Estimates, from a fitted model

# ML-estimated band gap [electronvolts]; ML-estimated bulk modulus B [GPa]; ML-estimated formation enthalpy per atom [eV/atom]; ML-estimated thermal conductivity [W/mK]
Sn0.08Ge0.92O, 2.48 44 -1.38 2.38
Zn3Sn2Na2S8, 2.76 30 -0.89 1.59
La0.94Ga0.06PS4, 3.36 43 -1.29 1.54
MgSr2BN3, 2.72 79 -1.07 3.43
CrRu2O11Cl2, 1.50 28 -0.76 2.63
Mn0.3Zn0.7O2S2N2, 3.15 26 -0.50 2.34
W3Sm2O12, 4.02 72 -2.75 2.06
Yb2CdTe4, 1.14 42 -1.18 1.10